# Estimates from a network trained on simulations for materials that may not exist (not calculations)

[ML-r2SCAN] Sn3RhPd2Sc3 in P-62m, #189: rms Fermi velocity = 4.65 ×10⁵ m/s
[ML-r2SCAN] Pt3P in P42/n, #86: rms Fermi velocity = 4.11 ×10⁵ m/s
[ML-r2SCAN] Co2Y2C3 in P-4m2, #115: rms Fermi velocity = 2.88 ×10⁵ m/s
[ML-r2SCAN] Ga4Zn3Ag4 in Pmmm, #47: rms Fermi velocity = 10.7 ×10⁵ m/s
[ML-r2SCAN] In2CuPd4Y in R-3m, #166: rms Fermi velocity = 6.89 ×10⁵ m/s
[ML-r2SCAN] BiPt3La in Imma, #74: rms Fermi velocity = 4.56 ×10⁵ m/s
[ML-r2SCAN] Co4ZnSn5 in P4/mmm, #123: rms Fermi velocity = 3.87 ×10⁵ m/s
[ML-r2SCAN+rVV10] Au3Y9Cs2F10 in R-3, #148: rms Fermi velocity = 2.28 ×10⁵ m/s
[ML-r2SCAN] Fe7MnZr2La2 in C2/m, #12: rms Fermi velocity = 2.19 ×10⁵ m/s
[ML-r2SCAN] Ni8AuGe2 in Immm: rms Fermi velocity = 2.85 ×10⁵ m/s
[ML-r2SCAN] CuHf4Br2 in Cmcm, #63: rms Fermi velocity = 3.03 ×10⁵ m/s
[ML-r2SCAN] LaMgMnFe2 in I-4m2: rms Fermi velocity = 2.61 ×10⁵ m/s
[ML-r2SCAN] Ta2BN in P63/mmc: rms Fermi velocity = 5.98 ×10⁵ m/s
[ML-r2SCAN] AlGa2PdSr in Imm2, #44: rms Fermi velocity = 7.67 ×10⁵ m/s
[ML-r2SCAN] Ir2ZnNb3Ta5 in Pmm2, #25: rms Fermi velocity = 3.43 ×10⁵ m/s
[ML-r2SCAN+rVV10] HfCr2K3Se6 in C2/m, #12: rms Fermi velocity = 1.99 ×10⁵ m/s